Compound; Symmetry; Functional; Static permittivity
PbCrSeO6; C2; ML-PBEsol; 28.6
BeMnTi(PO4)3; Cc; ML-r2SCAN+U and HSE06; 9.0
SrLaFeO4; I4mm; ML-r2SCAN+U and HSE06; 35.0
CsHoGeS4; P212121; ML-r2SCAN and r2SCAN+rVV10; 9.1
CsFeMo2O8; P-3m1; ML-r2SCAN; 8.7
BeB2S4; Pc; ML-r2SCAN; 7.5
monocalcium silicate; P212121; ML-r2SCAN0; 7.8
CoScO3 perovskite; -; ML-r2SCAN; 19.4
Lu2SnO4; I4/m; ML-r2SCAN; 22.7
MgIn2SnAs4; I-42m; ML-HSEsol; 12.9
YGaS3; P21/m; ML-r2SCAN and r2SCAN+rVV10; 10.6
Y3Mg3Cd3InS12; P-3; ML-r2SCAN and r2SCAN+rVV10; 12.7
NiGe2SiO7; P1; ML-r2SCAN; 8.9
Ba3Ca11Ta7Al7O42; Pn-3; ML-r2SCAN; 26.0
Tb3LaO6; Cmc21; ML-r2SCANh; 16.7
Gd3LuS3O4; Amm2; ML-r2SCAN; 16.7